Machine-learning estimates, not calculations

At the ML-estimated r2SCAN+rVV10 level, the interface between Be (0001) and N-terminated Ta$_{2}$N (11−21) (remark: this method has passed no lab check, and failed one on pairs that react) shows a W$_{sep}$ of 2.68 J/m^2.
According to ML-estimated r2SCAN+rVV10, rhombohedral BaTiO$_{3}$ (11-20)/orthorhombic Sc$_{2}$Te$_{3}$ (001) has a W$_{sep}$ of 1.25 J/m^2.
At the ML-estimated r2SCAN+rVV10 level, orthorhombic Ni$_{2}$Si (101)/orthorhombic NiFe$_{2}$O$_{4}$ (100) [spinel (110)] (remark: this method failed a lab check: work of separation) shows a W$_{sep}$ of 2.2 J/m^2.
At the ML-estimated r2SCAN+rVV10 level, tetragonal TiAl$_{3}$ (101)/tetragonal LuVO$_{4}$ (110) (remark: this method failed a lab check: work of separation) shows a W$_{sep}$ of 1.92 J/m^2.
According to ML-estimated r2SCAN+rVV10, Pm-3m HoTl(111) on P6/mmm TaB2(10-11) has a W$_{sep}$ of 2.38 J/m^2.
At the ML-estimated r2SCAN+rVV10 level, P4/mmm NbIr(100) on Fd-3m YIr2(110) shows a W$_{sep}$ of 4.73 J/m^2.
At the ML-estimated r2SCAN+rVV10 level, cubic TiW (110) [bcc (110)]/tetragonal AgGaTe$_{2}$ (110) (remark: this method failed a lab check: work of separation) shows a W$_{sep}$ of 2.27 J/m^2.
According to ML-estimated r2SCAN+rVV10, cubic LaS (100)/tetragonal InGaSb$_{2}$ (001) [zincblende (100)] (remark: this method failed a lab check: work of separation) has a W$_{sep}$ of 1.28 J/m^2.